Estimated by a model fitted to DFT

Formula; Theory; Remark; Result
hexagonal WC(11-20) on top of orthorhombic Ge2ON2(110); surrogate r²SCAN+rVV10; this method failed a lab check: work of separation; work of interfacial separation 3.41 J m-2
quartz-type AlAsO4(10-12) on top of cubic C(110); surrogate r²SCAN+rVV10; -; work of interfacial separation 2 J m-2
L12 NbRh3(100) on top of cubic ScB12(110); surrogate r²SCAN+rVV10; -; work of interfacial separation 4.64 J m-2
cubic SrCl2(111) on top of cubic CuI(110); surrogate r²SCAN+rVV10; -; work of interfacial separation 0.23 J m-2
Al3Sc(111)/ZrO2(210) (polar orthorhombic hafnia type); surrogate r²SCAN+rVV10; this method failed a lab check: a work of adhesion's change between two substrates; work of separation (WoS) 1.42 J m-2
R3c Ag3AsS3(11-20) on P42/mnm MgH2(110); surrogate r²SCAN+rVV10; -; work of interfacial separation 0.92 J m-2
cubic TaN(100) on top of cubic BAs(100); surrogate r²SCAN+rVV10; this method failed a lab check: work of separation; work of interfacial separation 2.11 J m-2
antifluorite Na2O(110) on top of cubic Mg2Si(110); surrogate r²SCAN+rVV10; -; work of interfacial separation 1.14 J m-2
hexagonal Be(10-11) on top of tetragonal V8N(100); surrogate r²SCAN+rVV10; -; work of interfacial separation 4.79 J m-2
tetragonal Cr5B3(001) on top of tetragonal ZrAl3(001); surrogate r²SCAN+rVV10; -; work of interfacial separation 5.25 J m-2
cubic PdCu3(110) on top of tetragonal BaTiO3(100); surrogate r²SCAN+rVV10; this method failed a lab check: work of separation; work of interfacial separation 1.59 J m-2
cubic ZnAl2O4(110) on top of chalcopyrite MgGeAs2(110); surrogate r²SCAN+rVV10; -; work of interfacial separation 1.21 J m-2
body-centered cubic Mo(110) on top of zircon-type ZrSiO4(110); surrogate r²SCAN+rVV10; this method failed a lab check: work of separation; work of interfacial separation 1.65 J m-2
Fm-3m Pb(100) on Pm-3m Ti3AlN(110); surrogate r²SCAN+rVV10; -; work of interfacial separation 2.59 J m-2
rhombohedral AlF3(0001) on top of trigonal CaMg2Bi2(0001); surrogate r²SCAN+rVV10; -; work of interfacial separation 1.14 J m-2
I4/mmm VNi3(112) on I-42d CuGaSe2(101); surrogate r²SCAN+rVV10; this method failed a lab check: work of separation; work of interfacial separation 2.17 J m-2